Machine-learning estimates for materials that may not exist (not calculations)

crystal; space group; method; predicted band-gap energy [eV]
Si4VGa5; P4/mmm, tetragonal; ML-r²SCAN; 0.00